Estimated by a model fitted to DFT

estimated r2SCAN+rVV10 gives the tetragonal Cr5B3(001)/orthorhombic CoAsS(100) interface (remark: this method failed a lab check: work of separation) a work of separation (WoS) of 3.96 J/m².

estimated r2SCAN+rVV10 predicts that the rhombohedral Ni3S2(10-11)/orthorhombic PtSi(100) interface has a work of separation (WoS) of 1.63 J/m².